Surrogate-model predictions

Crystal	Space group	Case	Theory	Remark	Result
θ-alumina	-	substitutional bromine impurity at the oxygen site neighboring an oxygen vacancy defect	ML-hybrid DFT (HSE06)	shallow levels aren't counted	charge-state transition level (+3/+1) under the CBM 3.71 eV
silicon	-	bismuth at a substitutional site neighboring a sodium interstitial	surrogate hybrid DFT (HSE06)	shallow levels aren't counted	charge-state transition level (+1/0) under the CBM 0.19 eV
2H-tungsten disulfide	P6₃/mmc	substitutional gallium impurity at the tungsten site neighboring a substitutional potassium impurity at the tungsten site	estimated hybrid DFT (HSE06)	shallow levels aren't counted	charge-state transition level (-1/-2) under the CBM 0.85 eV
2H-WSe2	P63/mmc	Ca on W's site next to Nb on W's site	ML-predicted hybrid DFT (HSE06)	shallow levels aren't counted	charge-state transition level (-1/-2) under the CBM 0.6 eV
gallium nitride	-	substitutional arsenic impurity at the nitrogen site neighboring a substitutional lanthanum impurity at the gallium site	ML-estimated hybrid DFT (HSE06)	shallow levels aren't counted	charge-state transition level (+2/+1) under the CBM 2.73 eV
HfO2	Pca21	Br on O's site next to Mo on Hf's site	ML-predicted hybrid DFT (HSE06)	shallow levels aren't counted	charge-state transition level (+1/0) under the CBM 1.9 eV
zircon-type hafnium silicate	-	substitutional yttrium impurity at the silicon site neighboring a hydrogen interstitial	ML-hybrid DFT (HSE06)	shallow levels aren't counted	charge-state transition level (0/-2) under the CBM 2.01 eV
beta-gallium oxide	C2/m	substitutional scandium impurity at the gallium site neighboring a fluorine interstitial	ML-estimated hybrid DFT (HSE06)	shallow levels aren't counted	charge-state transition level (0/-1) under the CBM 2.92 eV
4H-silicon carbide	-	substitutional beryllium impurity at the silicon site neighboring a substitutional copper impurity at the silicon site	ML-hybrid DFT (HSE06)	shallow levels aren't counted	charge-state transition level (0/-1) under the CBM 2.75 eV
aluminum nitride	-	substitutional arsenic impurity at the aluminum site neighboring a substitutional potassium impurity at the aluminum site	ML-hybrid DFT (HSE06)	shallow levels aren't counted	charge-state transition level (+2/+1) under the CBM 4.79 eV
rutile (titanium dioxide)	-	substitutional yttrium impurity at the titanium site neighboring a cobalt interstitial	ML-hybrid DFT (HSE06)	shallow levels aren't counted	charge-state transition level (+3/+2) under the CBM 3.08 eV
monoclinic ZrO2	P21/c	Sc on Zr's site next to interstitial O	ML-estimated hybrid DFT (HSE06)	shallow levels aren't counted	charge-state transition level (+1/0) under the CBM 3.93 eV
IGZO	P2/m	substitutional nitrogen impurity at the oxygen site neighboring a substitutional rhenium impurity at the indium site, modeled as an ordered alloy	ML-predicted hybrid DFT (HSE06)	shallow levels aren't counted	charge-state transition level (+2/+1) under the CBM 0.7 eV
rutile germanium dioxide	-	substitutional silicon impurity at the germanium site neighboring a substitutional strontium impurity at the germanium site	ML-estimated hybrid DFT (HSE06)	shallow levels aren't counted	charge-state transition level (0/-1) under the CBM 2.52 eV
bixbyite indium oxide	-	substitutional carbon impurity at the indium site neighboring a substitutional scandium impurity at the indium site	ML-hybrid DFT (HSE06)	shallow levels aren't counted	charge-state transition level (+3/+2) under the CBM 2.48 eV
magnesium oxide	-	substitutional calcium impurity at the magnesium site neighboring a substitutional niobium impurity at the magnesium site	ML-estimated hybrid DFT (HSE06)	shallow levels aren't counted	charge-state transition level (+2/+1) under the CBM 2.88 eV
alpha-quartz SiO2	P3221	Al on Si's site next to Na on Si's site	estimated hybrid DFT (HSE06)	shallow levels aren't counted	charge-state transition level (-3/-4) under the CBM 2.6 eV
hexagonal boron nitride	-	substitutional indium impurity at the boron site neighboring a manganese interstitial	ML-hybrid DFT (HSE06)	shallow levels aren't counted	charge-state transition level (+1/0) under the CBM 2.46 eV
rutile SnO2	P42/mnm	Cu on Sn's site next to Na on Sn's site	ML-estimated hybrid DFT (HSE06)	shallow levels aren't counted	charge-state transition level (-2/-3) under the CBM 0.9 eV
carbon	Fd-3m	chlorine at a substitutional site neighboring cobalt at a substitutional site	surrogate hybrid DFT (HSE06)	shallow levels aren't counted	charge-state transition level (+1/0) under the CBM 2.23 eV
α-calcium fluoride	-	substitutional lanthanum impurity at the calcium site neighboring a substitutional phosphorus impurity at the calcium site	ML-predicted hybrid DFT (HSE06)	shallow levels aren't counted	charge-state transition level (-2/-3) under the CBM 0.41 eV
zinc-blende SiGe	F-43m	vanadium (V, which isn't a vacancy) on Ge's site next to interstitial Cu, an ordered alloy	ML-hybrid DFT (HSE06)	shallow levels aren't counted	charge-state transition level (+2/0) under the CBM 0.94 eV
wurtzite BeO	P63mc	C on Be's site next to W on Be's site	ML-predicted hybrid DFT (HSE06)	shallow levels aren't counted	charge-state transition level (+1/0) under the CBM 3.94 eV
2H-molybdenum disulfide	P6₃/mmc	substitutional carbon impurity at the molybdenum site neighboring an oxygen interstitial	surrogate hybrid DFT (HSE06)	shallow levels aren't counted	charge-state transition level (-1/-2) under the CBM 0.35 eV